ML estimates.

- MgGeO3 [C2221], (011) surface: ML-r2SCAN surface energy γ 1.07 J/m^2
- Pmn21 AgCu2PS4(110) on P-3m1 SnS2(0001): ML-r²SCAN+rVV10 with HSE06 band edges VBO (AgCu2PS4 − SnS2) 1.48 eV
- amorphous Ge28As13S59: ML-r²SCAN+D3 (remark: a learned potential made the glass) formation energy -0.21 eV/atom
- YMnSiIr2 [P3]: ML-r2SCAN E_f -0.89 eV/atom
- HfTiS6 [Pm]: ML-r²SCAN+rVV10 (remark: without LO-TO splitting) highest optical phonon frequency at Γ 571 cm^-1
- LiPd3HgPb4 [Amm2]: ML-r2SCAN E_f -0.26 eV/atom
- Pm-3m TiTc(100) on C2/c ZrMo2O8(001), fit 2: ML-r²SCAN+rVV10 (remark: this method failed a lab check) work of separation (WoS) 3.07 J/m^2
- amorphous Ga9Ge44Te20Se27: ML-r²SCAN+D3 (remark: a learned potential made the glass) formation energy -0.09 eV/atom
- triclinic C7H11N3O3 [P-1]: ML-HSE06 predicted VBM–CBM gap 4.42 eV
- trigonal PtIrNi6 [P-3m1]: ML-r2SCAN ω_p 5.43 eV
- tetragonal TiHfSi2O8 [I-4m2], neutral O-site vacancy (V(O)), O-rich: ML-r2SCAN ΔE_f 5.40 eV
- ML molybdenum diselenide/magnesium (0001): ML-r²SCAN+rVV10 W_ad (unrelaxed) 0.50 J/m^2
- tetragonal SnGaRh [I4/mmm]: ML-r2SCAN E_f -0.42 eV/atom
- MgIn35N18 [Cm], (110) surface: ML-r2SCAN surface energy γ 0.61 J/m^2
- ML zirconium trisulfide/ruthenium (10-10): ML-r²SCAN+rVV10 W_ad (unrelaxed) 4.43 J/m^2
- orthorhombic La2BaSe4 [Pnma]: ML-r²SCAN+rVV10 hole mass 1.16 m_0
- a-Ga0.6Al0.4O1.5/germanium: ML-r²SCAN with hybrid band edges (remark: a learned potential made the glass; this method failed a lab check) ΔE_c (Ga0.6Al0.4O1.5 minus Ge) 1.02 eV
- monoclinic Zn4SiS6 [Cc]: ML-r²SCAN+rVV10 (remark: without LO-TO splitting) highest optical phonon frequency at Γ 549 cm^-1
- NiInCr4S8 [F-43m], (331) surface: ML-r2SCAN ionisation energy 5.20 eV
- ScAlCO [R-3m]: ML-r²SCAN+U orientation-averaged linear expansion coefficient α(300 K) 7.3 ppm/°C
- amorphous 52.9SnO2·25Sc2O3·22.1Al2O3: an ML model of a learned potential mass density ρ_m 4.06 g cm⁻³
- Ca4SnSiO4 [Pmn21]: ML-HSE06, on the structure from B3LYP optical dielectric constant ε_∞ calculated with HSE06 6.19
- (101) orthorhombic CoAs surface [Pnma]: ML-RPBE ΔE_O (RPBE) 1.04 eV
- (20-25) rhombohedral Sn4Bi2TeOs2F3 surface [R-3m]: ML-RPBE ΔE_H (RPBE) -0.30 eV
- monoclinic Lu2S3O12 [C2/c], evaluated at temperature T = 300 K: ML-r2SCAN isotopically pure lattice thermal conductivity 1.38 W/(m K)
- monoclinic tantalum pentoxide (110)/cubic beryllium sulfide (100) junction: ML-r²SCAN+rVV10 with HSE06 band edges VBO (Ta2O5 − BeS) -2.26 eV
- Al0.75Ga0.25As0.3125P0.5625Sb0.125/GaAs0.8125P0.1875 on Ge(110): ML-HSE06 + spin-orbit coupling (remark: this method failed a lab check) VBO (Al0.75Ga0.25As0.3125P0.5625Sb0.125 − GaAs0.8125P0.1875) -0.33 eV
- Au3Lu on amorphous HfO2 with 4.5 O/nm² between them: ML-r2SCAN (remark: a learned potential made the glass; this method failed a lab check) effective workfunction Φ_eff 4.74 eV
- cubic hafnium dodecaboride (111) contact to trigonal magnesium chloride (0001): ML-r²SCAN+rVV10 with HSE06 band edges (remark: this method failed a lab check) n-type SBH 2.93 eV
- rock-salt lithium fluoride (100) grown on orthorhombic lead zirconate (001): ML-r²SCAN+rVV10 (remark: this method failed a lab check) work of separation (WoS) 1.03 J/m^2
- orthorhombic BiIn2Cs4Sb3 [Cmcm]: ML-HSE06 predicted VBM–CBM gap 1.01 eV
- (110) cubic K3SbTe3 surface [P213]: ML-r²SCAN+rVV10 surface energy γ 0.28 J/m^2